Output of a DFT surrogate for materials that may not exist (not simulated directly)

* Pb(111) on Sr-ended SrSnO3(010) (orthorhombic perovskite structure): ML-r2SCAN+rVV10 with HSE06 band edges Schottky barrier Φn 0.58 eV
* monoclinic In(NO3)3 (Cc, #9): ML-r²SCAN estimated VBM–CBM gap 3.90 eV